Estimates for ideal, clean interfaces

Compound & Theory & Remark & Work of separation W_sep [J/m^2] \\
\hline
Fm-3m NdS(100) with an I4/mmm In(001) overlayer & ML-predicted r²SCAN+rVV10 & - & 0.87 \\
Pm-3m ZrRu(110) on P21/m ZrTe3(001) & ML-predicted r²SCAN+rVV10 & - & 2.21 \\
Im-3m Li(110) with a P6/mmm CoSn(0001) overlayer & ML-predicted r²SCAN+rVV10 & - & 2 \\
Pm-3n Nb3Ge(100) on I-42d SiO2(110) & ML-predicted r²SCAN+rVV10 & this method failed a lab check: work of separation & 3.26 \\